Neural-network predictions for materials that may not exist.

Q: What does ML-r2SCAN shifted to the HSE06 gap give for PbZnSi₂O₆ [C2, #5]?
A: The refractive index at 589 nm is 1.82.

Task: estimate the ML-r2SCAN shifted to the HSE06 gap result for Sr₄V₃Pb₂O₁₂F₃ [Pc, #7].
Answer: refractive index at 589 nm 2.01

Task: estimate the ML-r2SCAN shifted to the HSE06 gap result for GdGeCu₂O₄ [P3̄m1, #164].
Answer: refractive index at 589 nm 2.38

Task: estimate the ML-r2SCAN+rVV10 shifted to the HSE06 gap result for Hg₁₀H₇BrN₄O₇ [P1̄, #2].
Answer: refractive index at 589 nm 2.36

Q: What does ML-r2SCAN+rVV10 shifted to the HSE06 gap give for C₁₈H₂₀Cl₆As₂Si₂ [P1̄, #2]?
A: The refractive index at 589 nm is 1.86.

Q: What does ML-r2SCAN shifted to the HSE06 gap give for La₂CdO₂Te₂ [P4₂/nmc, #137]?
A: The refractive index at 589 nm is 2.79.

Q: What does ML-r2SCAN+U+rVV10 shifted to the HSE06 gap give for PaTiI₆ [P3̄1m, #162]?
A: The refractive index at 589 nm is 2.24.

Task: estimate the ML-r2SCAN+U shifted to the HSE06 gap result for BaLaVO₄ [Pnma, #62].
Answer: refractive index at 589 nm 2.17

Q: What does ML-r2SCAN+rVV10 shifted to the HSE06 gap give for C₁₃H₂₀Br₂O [C2/c, #15]?
A: The refractive index at 589 nm is 1.70.

Q: What does ML-r2SCAN shifted to the HSE06 gap give for InMgSe₂ [R3̄, #148]?
A: The refractive index at 589 nm is 3.08.

Q: What does ML-r2SCAN+rVV10 shifted to the HSE06 gap give for MgTlInAs2Se7 [P-1]?
A: The refractive index at 589 nm is 3.45.

Q: What does ML-r2SCAN+rVV10 shifted to the HSE06 gap give for Zn₂InPSe₂ [P3m1, #156]?
A: The refractive index at 589 nm is 2.93.